| Compound | Symmetry | System | Method | Remark | Result |
|---|---|---|---|---|---|
| Sn₅In₅Si₅AsP₄ | Pmn2₁, no. 31 | - | ML-r2SCAN+rVV10 | without LO-TO splitting | highest zone-center phonon frequency 427 cm⁻¹ |
| Y5O6(BO3) | Cmc21 | Y and B on each other's sites, charge: 0 | ML-r²SCAN | - | energy to exchange two nearby atoms 3.46 eV |
| glassy Ni₆₂B₃₈ (at.%, ρ = 2.006 g/cm³) | - | - | ML-r2SCAN+rVV10 | a learned potential made the glass | Young's modulus 169 GPa |
| SnAu₂Pd₄ (1̄11) | P1, no. 1 | - | ML-r²SCAN | - | adsorption energy of H by r2SCAN -0.47 eV |
| Si₂₆S₇₄ glass (at.%) | - | - | ML-r2SCAN with HSE06's shift | a learned potential made the glass; this method failed a lab check | estimated Tauc gap 3.20 eV |
| Li2WO4 | C2 | - | ML-r²SCAN | - | static dielectric constant 12.9 |
| interface between crystalline HfTiN₂ and a-HfSiO₄ | - | - | ML-r²SCAN | a learned potential made the glass; this method failed a lab check | effective work function 3.80 eV |
| PdMo₅Ta₆ | Immm, no. 71 | - | ML-r²SCAN | - | plasma frequency 4.42 eV |